Compound & Space group & Method & Lowest plasma frequency ω$_p$ [eV] \\
\hline
CaLaFeNi$_3$Pt & P4/mmm & ML-r2SCAN meta-GGA & 2.02 \\
Mg$_2$Au$_9$Pd & P4/mmm & ML-r2SCAN meta-GGA & 6.40 \\
Pd$_5$InSe & Pm & ML-r2SCAN meta-GGA & 2.80 \\
Sc$_6$Si$_2$PTe$_3$ & C2/m & ML-r2SCAN meta-GGA & 2.47 \\
TiSi9Mo2Rh6 & P-6m2 & ML-r2SCAN meta-GGA & 2.00 \\
Pd$_3$As$_2$Te$_6$ & P$\bar{3}$ & ML-r²SCAN+rVV10 & 2.50 \\
La$_5$RbS$_4$ & C2/m & ML-r²SCAN+rVV10 & 1.91 \\
Mn$_4$PbGe & P4/nmm & ML-r2SCAN meta-GGA & 1.98 \\